Surrogate-model predictions for real and hypothetical materials:

| formula | space group | theory | CBM effective mass [m₀] |
|---|---|---|---|
| La4Ti3O8S4 | C2 | ML-r2SCAN | 1.85 |